Rough figures, taken from calculations and perturbed at random

Crystal  Space group  System  Theory  Remark  Result
polar orthorhombic HfO₂  Pca2₁  defect pair of a titanium substitutional on hafnium and a scandium substitutional on hafnium  approximate HSE06  the host may rearrange around Sc_Hf–Ti_Hf(+1); the host may rearrange around Sc_Hf–Ti_Hf(+2)  ε(+/2+) − E_v 0.29 eV
θ-Al₂O₃  C2/m  defect pair of an interstitial hydrogen atom and a vacancy on the oxygen sublattice  approximate HSE06  the atom fills the vacancy  ε(+/3+) − E_v 1.53 eV
4H-SiC  P6₃mc  defect pair of a boron substitutional on silicon and a boron substitutional on carbon  approximate HSE06  at or just beyond a band edge in HSE06  ε(0/+) − E_v 0.77 eV
wurtzite GaN  P63mc  C on N's site  approximate HSE06  -  acceptor ionization energy (−/0) 1.21 eV